Surrogate-model predictions

When the Ca_In-La_Ga pair in CuAu-I ordered InGaAs2 (P-4m2) (an ordered alloy) is calculated with ML-predicted HSE06, the binding energy evaluated at mid-gap is -0.06 eV.
We ran surrogate HSE06 on the V_Mo-N_i pair in 2H-MoS2 and found that its neutral-state association energy is 2.44 eV.
When a nearest-neighbor pair of P substituting for Al and Li in place of one Al atom in wurtzite AlN is calculated with ML-predicted HSE06, the binding energy (positive if they attract) (Li_Al(-2) + P_Al(0) → Li_Al–P_Al(-2)) is 0.5 eV.
When N on O's site next to Sc on Zn's site in crystalline InGaZnO4, with Ga and Zn ordered in rows is calculated with estimated HSE06, the binding energy (positive if they attract) (N_O(-1) + Sc_Zn(+1) → N_O–Sc_Zn(0)) is 0.55 eV.